Surrogate-model predictions

We ran ML-HSE06 on the In-Sr pair (In_Si–Sr_Si) in Si and found that its binding energy (positive if they attract) (In_Si(-1) + Sr_Si(+1) → In_Si–Sr_Si(0)) is 1.31 eV.
We ran ML-HSE06 on the Ca-Na pair (Ca_Al–Na_i) in corundum (Al2O3) and found that its binding energy (positive if they attract) (between neutral defects) is 7.62 eV.
When the Al-Cr pair (Al_Hf–Cr_i) in ferroelectric orthorhombic HfO2 is calculated with ML-HSE06, the binding energy (positive if they attract) (Fermi level at mid-gap) is 1.3 eV.
We ran ML-estimated HSE06 on C on O's site next to W on Zr's site in monoclinic ZrO2 [P21/c] and found that its binding energy (positive if they attract) (C_O(+4) + W_Zr(+2) → C_O–W_Zr(+6)) is -0.52 eV.
We ran ML-HSE06 on Fe on Ga's site next to Y on Ga's site in wurtzite GaN [P63mc] and found that its binding energy (positive if they attract) (Fe_Ga(-1) + Y_Ga(0) → Fe_Ga–Y_Ga(-1)) is 0.13 eV.
When the Mg-S pair (Mg_Si–S_C) in 4H-SiC [P63mc] is calculated with estimated HSE06, the binding energy (positive if they attract) (Fermi level at the conduction band's bottom) is 1.74 eV.
When C on Si's site next to interstitial Fe in alpha-quartz SiO2 [P3221] is calculated with ML-estimated HSE06, the binding energy (positive if they attract) (C_Si(0) + Fe_i(-1) → C_Si–Fe_i(-1)) is 1.97 eV.
When the Cu-F pair (Cu_In–F_O) in c-In2O3 is calculated with ML-HSE06, the binding energy (positive if they attract) (Fermi level at mid-gap) is 0.85 eV.